Values estimated by a neural network for possibly hypothetical materials (not simulated directly)

crystal, space group, system, functional, remark, (-1/0) CTL above the VBM [eV]
hexagonal MoTe₂, #194, Pd atom occupying a Mo lattice site, ML-HSE06, further charges may be stable, 0.7
monoclinic Cs₂InGaP₄, #14, P vacancy defect, ML-HSE06, further charges may be stable, 1.2
orthorhombic NaCuVS₃, #62, Cu on the vanadium site, ML-r²SCAN with HSE06 band edges, further charges may be stable, 0.6
rhombohedral CoGeF₆, #148, F vacancy defect, ML-HSE06, further charges may be stable, 3.7
cubic Ag₃NbS₄, #215, Ni atom occupying a Nb lattice site, ML-HSE06, further charges may be stable, 0.7
Mg6Zn3Si2Se6O6, P21, N on O's site, ML-HSE06, further charges may be stable, 0.4
NASICON-type SrZr₄(PO₄)₆, -, Nb atom occupying a Zr lattice site, ML-r²SCAN with HSE06 band edges, further charges may be stable, 5.1
monoclinic Li₂Nb₂Ga₄GeO₁₄, #12, Ge interstitial, ML-DD-RSH-CAM, further charges may be stable, 5.4
cubic ThNiBi, #216, H in an interstitial position, ML-HSE06, further charges may be stable, 0.4
hexagonal AlSb, #186, Be atom occupying an Al lattice site, ML-HSE06, further charges may be stable, 0.0
CrHfTiO7, Pbcm, Cr vacancy, ML-r²SCAN+rVV10 with HSE06 band edges, further charges may be stable, 1.9
cubic InP, #216, Sn atom occupying an In lattice site, ML-HSE06, further charges may be stable, 1.7
tetragonal ZnP₄, #92, As atom occupying a P lattice site, ML-HSE06, further charges may be stable, 1.4
La2GeMoO8, I-4, Mo on Ge's site, ML-HSE06, further charges may be stable, 3.8
tetragonal AgAl₃P₂Te₂, #115, P on the Te site, ML-HSE06, further charges may be stable, 0.5
BaMg3O4, P-421c, Cr on Mg's site, ML-r²SCAN with HSE06 band edges, further charges may be stable, 4.3